| formula | symmetry | functional | result |
|---|---|---|---|
| RbTlCl2F2 | P-1 | ML-r²SCAN+rVV10 | hole effective mass mp* 4.6 m0 |
| Mg18BeSn16P38 (magnesium beryllium tin phosphide) | Pmc21 | ML-r2SCAN meta-GGA | ε∞ 8.5 |